ML estimates for real and hypothetical materials (not simulated directly)

Compound & Symmetry & Functional & Bulk modulus B$_0$ [GPa] \\
\hline
HfFe4As2 & Pnnm & ML-DFT-r2SCAN & 140 \\
SrPt3ZnB & P1 & ML-DFT-r2SCAN & 134 \\
monoclinic strontium neodymium antimonide Sr$_3$NdSb$_3$ & P2$_1$/c, no. 14 & ML-r2SCAN+rVV10 & 37.6 \\
ScMo6W4O22 & P-42m & ML-r2SCAN+U & 212 \\
rhombohedral bismuth gallium oxide Bi$_3$GaO$_6$ & R$\bar{3}$, no. 148 & ML-DFT-r2SCAN & 89 \\
cubic intermetallic CaAu$_3$ & Pm$\bar{3}$m, no. 221 & ML-DFT-r2SCAN & 91 \\
Cr12AsC10N & P31m & ML-DFT-r2SCAN & 305 \\
triclinic intermetallic CaRhPtGa$_2$ & P$\bar{1}$, no. 2 & ML-DFT-r2SCAN & 104 \\
monoclinic rubidium titanium selenide Rb$_2$Ti$_2$Se$_5$ & C2/m, no. 12 & ML-DFT-r2SCAN & 22.4 \\
tetragonal RbSb$_4$F$_{13}$ & I4/m, no. 87 & ML-r2SCAN+rVV10 & 26.4 \\
orthorhombic hafnium gallium nitride Hf$_2$GaN & Immm, no. 71 & ML-DFT-r2SCAN & 165 \\
rhombohedral potassium scandium hafnium nitride KScHf$_2$N$_4$ & R$\bar{3}$m, no. 166 & ML-DFT-r2SCAN & 154 \\
rhombohedral thallium yttrium gallium iodide Tl$_2$YGaI$_6$ & R3, no. 146 & ML-r2SCAN+rVV10 & 14.4 \\
Mn2V2Cu2Hg & P2/m & ML-DFT-r2SCAN & 99 \\
Zr7Pb5 & Pmm2 & ML-DFT-r2SCAN & 99 \\
rhombohedral intermetallic LaNi$_2$YGa & R3, no. 146 & ML-DFT-r2SCAN & 81 \\
tetragonal intermetallic YNi$_2$Cu & P4/mmm, no. 123 & ML-DFT-r2SCAN & 124 \\
orthorhombic lithium lanthanum technetium nitride Li$_2$LaTcN$_4$ & Pmn2$_1$, no. 31 & ML-DFT-r2SCAN & 77 \\
cubic intermetallic InZr$_2$Sr$_4$ & Fd$\bar{3}$m, no. 227 & ML-DFT-r2SCAN & 27.3 \\
hexagonal intermetallic CaCu$_3$Zn$_2$ & P6/mmm, no. 191 & ML-DFT-r2SCAN & 92 \\
orthorhombic intermetallic NbCrBe & Imma, no. 74 & ML-DFT-PBEsol & 201 \\
KLiV2O6 & C2/c & ML-DFT-PBEsol & 28.9 \\
tetragonal P$_3$Se$_4$ & I4$_1$/amd, no. 141 & ML-r2SCAN+U & 20.6 \\
La2Si17Ge17Se2 & P-43m & ML-DFT-r2SCAN & 78 \\
orthorhombic Sc$_3$SbO$_7$ & C222$_1$, no. 20 & ML-r2SCAN+rVV10 & 183 \\
rhombohedral HfGe$_3$O & R$\bar{3}$m, no. 166 & ML-r2SCAN+rVV10 & 103 \\
Cs3InBiAs & Ima2 & ML-r2SCAN+rVV10 & 12.9 \\
monoclinic aluminum bismuth antimonide Al$_4$BiSb$_3$ & P2/m, no. 10 & ML-r2SCAN+rVV10 & 53 \\
tetragonal Cr$_3$C$_2$N$_2$ & P4$_1$, no. 76 & ML-DFT-r2SCAN & 263 \\
cubic Ba$_2$YAsO$_6$ & Fm$\bar{3}$m, no. 225 & ML-DFT-r2SCAN & 151 \\
monoclinic scandium tin nitride Sc$_5$SnN & C2/m, no. 12 & ML-DFT-r2SCAN & 82 \\
Pb24Ge7VTe32 & R3m & ML-r2SCAN+rVV10 & 36.7 \\